Surrogate-model predictions

1. cubic YIr2(100)/fcc Pd(100) interface: ML-r²SCAN+rVV10 ideal work of separation 4.21 J m-2
2. La(001)/B-ended aluminium diboride-structured YB2(0001): ML-r²SCAN+rVV10 (remark: this method has passed no lab check, and failed one on pairs that react) ideal work of separation 4.46 J m-2
3. Fm-3m Co2FeAl(111) on P-3m1 NiTe2(0001): ML-r²SCAN+rVV10 ideal work of separation 2.86 J m-2
4. K(110)/V-ended aluminium diboride-structured VB2(0001): ML-r²SCAN+rVV10 (remark: this method has passed no lab check, and failed one on pairs that react) ideal work of separation 0.82 J m-2
5. cubic FeNi3(111)/tetragonal BaSe3(100) interface: ML-r²SCAN+rVV10 (remark: this method failed a lab check: work of separation) ideal work of separation 2.32 J m-2
6. rhombohedral Sb(0001)/tetragonal Ag4SiO4(101) interface: ML-r²SCAN+rVV10 (remark: this method failed a lab check: work of separation) ideal work of separation 0.99 J m-2
7. cubic LuPd(100)/cubic V3Ge(100) interface: ML-r²SCAN+rVV10 ideal work of separation 3.44 J m-2
8. cubic Si(100)/rhombohedral Ca2AsI(10-14) interface: ML-r²SCAN+rVV10 ideal work of separation 1.03 J m-2
9. bcc Nb(110)/bcc K(110) interface: ML-r²SCAN+rVV10 ideal work of separation 0.83 J m-2
10. Pt(001) on PbWO4(001) (scheelite structure): ML-r²SCAN+rVV10 (remark: this method failed a lab check: a work of adhesion's change between two substrates) ideal work of separation 0.84 J m-2
11. bcc Li(110)/orthorhombic CaZrO3(010) interface: ML-r²SCAN+rVV10 (remark: this method failed a lab check: work of separation) ideal work of separation 1.11 J m-2
12. P-6m2 WC(10-11) on P42/mnm MoO2(100): ML-r²SCAN+rVV10 ideal work of separation 3.04 J m-2
13. tetragonal FePt(101)/half-Heusler HoNiSb(110) interface: ML-r²SCAN+rVV10 (remark: this method failed a lab check: work of separation) ideal work of separation 2.68 J m-2
14. cubic TaN(100)/fcc Co(110) interface: ML-r²SCAN+rVV10 ideal work of separation 2.57 J m-2
15. orthorhombic W2C(111)/cubic MgTe2(100) interface: ML-r²SCAN+rVV10 (remark: this method failed a lab check: work of separation) ideal work of separation 2.12 J m-2
16. Sc(0001)/Ta-ended TaN(0001) (ε-TaN type): ML-r²SCAN+rVV10 (remark: this method has passed no lab check, and failed one on pairs that react) ideal work of separation 4.28 J m-2
17. C49 ZrSi2(010)/cubic TmAu(110) interface: ML-r²SCAN+rVV10 ideal work of separation 2.93 J m-2
18. β-K2SO4(100)/trigonal MgBr2(0001) interface: ML-r²SCAN+rVV10 ideal work of separation 0.14 J m-2
19. tetragonal BaCu2O2(001)/tetragonal Pb2ZrTiO6(100) [perovskite (110)] interface: ML-r²SCAN+rVV10 ideal work of separation 1.31 J m-2
20. L12 HfIr3(111)/orthorhombic BaBr2(001) interface: ML-r²SCAN+rVV10 (remark: this method failed a lab check: work of separation) ideal work of separation 0.93 J m-2
21. fcc Au(110)/tetragonal HfSiS(001) interface: ML-r²SCAN+rVV10 ideal work of separation 0.87 J m-2
22. Fm-3m La(111) on P-3m1 Li2CeP2(10-11): ML-r²SCAN+rVV10 (remark: this method failed a lab check: work of separation) ideal work of separation 1.9 J m-2
23. orthorhombic Ir3Si4(100)/orthorhombic PtGe(001) interface: ML-r²SCAN+rVV10 ideal work of separation 3.46 J m-2
24. trigonal Ti2O(0001)/hexagonal Pt2Ge(11-21) interface: ML-r²SCAN+rVV10 ideal work of separation 5.17 J m-2
25. tetragonal Ir3Si(101)/CrB-type TaB(001) interface: ML-r²SCAN+rVV10 ideal work of separation 5.16 J m-2
26. P4/nmm ZrSiS(001) on Pm-3m RbCaF3(100): ML-r²SCAN+rVV10 (remark: this method failed a lab check: work of separation) ideal work of separation 0.35 J m-2
27. R-3m MgAl2Se4(0001) on Pnnm RuSb2(010): ML-r²SCAN+rVV10 ideal work of separation 0.28 J m-2
28. rhombohedral Y2C(0001)/hexagonal YCu5(0001) interface: ML-r²SCAN+rVV10 ideal work of separation 2.64 J m-2
29. half-Heusler VFeSb(110)/monoclinic Ga2O3(100) interface: ML-r²SCAN+rVV10 ideal work of separation 1.04 J m-2
30. cubic V3Sb(100)/monoclinic ZnWO4(010) interface: ML-r²SCAN+rVV10 (remark: this method failed a lab check: work of separation) ideal work of separation 1.94 J m-2
31. hexagonal WC(10-10)/hcp Lu(10-11) interface: ML-r²SCAN+rVV10 ideal work of separation 4.33 J m-2
32. cubic ScB12(110)/cubic CsBr(110) interface: ML-r²SCAN+rVV10 (remark: this method failed a lab check: work of separation) ideal work of separation 0.73 J m-2